Machine-learning estimates, not calculations

Crystal; Case; Functional; Migration barrier [eV]
4H-silicon carbide; migration of the S_C–Va_C pair, q = 0; estimated DFT-r2SCAN; 3.62